Ca4Ga3Te2Pd9 (C2/c, No. 15) | ML-r²SCAN | solar absorptance α_s (opaque): 44 %
Ca3LaB24 (Cmmm) | ML-r²SCAN | solar absorptance α_s (opaque): 67 %
ZrCrFeP2 (I-4m2) | ML-r²SCAN | solar absorptance α_s (opaque): 46 %
HfZrV2P2 (I4mm) | ML-r²SCAN | solar absorptance α_s (opaque): 43 %
Ti2NbNi2Zn2 (R-3m, No. 166) | ML-r²SCAN | solar absorptance α_s (opaque): 42 %
Mg3Ge4Ir2Pt2 (Cmme, No. 67) | ML-r²SCAN | solar absorptance α_s (opaque): 46 %
Hf4MoZn3 (P4/mmm) | ML-r²SCAN | solar absorptance α_s (opaque): 46 %
TbRuAsTe (P4/nmm, No. 129) | ML-r²SCAN | solar absorptance α_s (opaque): 52 %
Zr2NiGa6 (Fm-3m, No. 225) | ML-r²SCAN | solar absorptance α_s (opaque): 41 %
Zr4CuNiC2 (P-6m2, No. 187) | ML-r²SCAN | solar absorptance α_s (opaque): 46 %
Zn3Sb5Pd2Rh10 (C2/m) | ML-r²SCAN | solar absorptance α_s (opaque): 43 %
Rh2TiGa (I4/mmm, No. 139) | ML-r²SCAN | solar absorptance α_s (opaque): 45 %